Surrogate-model predictions

## fluorite CaF2(110) covered by cubic PtAl(110)
estimated r2SCAN+rVV10 results
remark: this method failed a lab check: work of separation
work of separation (WoS): 1.07 J m-2

## trigonal CaMg2As2(0001) covered by cubic LaPb3(111)
estimated r2SCAN+rVV10 results
remark: this method failed a lab check: work of separation
work of separation (WoS): 0.74 J m-2

## fcc Cu(111) covered by hexagonal Sc5Si3(10-10)
estimated r2SCAN+rVV10 results
work of separation (WoS): 3.13 J m-2

## WC-type MoP(10-11) covered by rhombohedral Ti2O3(11-20)
estimated r2SCAN+rVV10 results
work of separation (WoS): 2.18 J m-2

## cubic ScAuSn(100) covered by stannite Cu2CdSnTe4(001)
estimated r2SCAN+rVV10 results
work of separation (WoS): 1.74 J m-2

## Pnma Ni3B(001) on Pnnm NiSb2(010)
estimated r2SCAN+rVV10 results
work of separation (WoS): 2.87 J m-2

## Li(110) on ReB2(10−10) (rhenium diboride structure)
estimated r2SCAN+rVV10 results
remark: this method has passed no lab check, and failed one on pairs that react
interfacial cleavage energy: 2.99 J m-2

## Fm-3m Co2FeAl(110) on Pm-3m FeNi3(110)
estimated r2SCAN+rVV10 results
work of separation (WoS): 4.2 J m-2